formula & space group & theory & result \\
\hline
Ca$_3$Mg$_6$Pt$_5$ & #59 & ML-r2SCAN & resistivity times mean free path along best axis 16.6 ×10⁻¹⁶ Ω m² \\
Nb$_4$S$_8$Ta & #194 & ML-r²SCAN+rVV10 & interband ε2 (3 eV) 10.8 \\